Machine-learning estimates for known or invented materials (not simulated directly):

Bi2MnCrO6 (No. 2) was studied in ML-hybrid DFT (HSE06), where its estimated bandgap energy equals 2.15 eV.

HgGa2Se2 (No. 166) was studied in ML-GW (G0W0 from r2SCAN), where its estimated bandgap energy equals 2.16 eV.

La4Zr5TcO18 (No. 147) was studied in ML-hybrid DFT (HSE06), where its estimated bandgap energy equals 3.37 eV.

Y4TeS2 (No. 63) was studied in ML-hybrid DFT (HSE06), where its estimated bandgap energy equals 0.00 eV.

Pr5Cr2O12 (No. 6) was studied in ML-hybrid DFT (HSE06) (remark: 4f levels left out), where its estimated bandgap energy equals 1.99 eV.

AlCrSe2 (No. 12) was studied in ML-hybrid DFT (HSE06), where its estimated bandgap energy equals 0.00 eV.

RbCo3(SeO4)2(OH)6 (R-3m) was studied in ML-hybrid DFT (HSE06), where its estimated bandgap energy equals 4.41 eV.

Within ML-hybrid DFT (HSE06), HfZrAl2C2N2 (No. 166) is found to have an estimated bandgap energy of 0.13 eV.

LaLu(InO3)2 (No. 11) was studied in ML-hybrid DFT (HSE06), where its estimated bandgap energy equals 4.04 eV.

Within ML-hybrid DFT (HSE06), Ba11Ag4O24 (No. 88) is found to have an estimated bandgap energy of 1.94 eV.

KPtPS5 (No. 12) was studied in ML-hybrid DFT (HSE06), where its estimated bandgap energy equals 2.23 eV.

GaSbTe4 (No. 8) was studied in ML-hybrid DFT (HSE06), where its estimated bandgap energy equals 0.04 eV.